Surrogate-model predictions

P63/mmc Lu(0001) on P-6m2 NbN(10-12) | surrogate r2SCAN+rVV10 | work of separation: 4.57 J/m²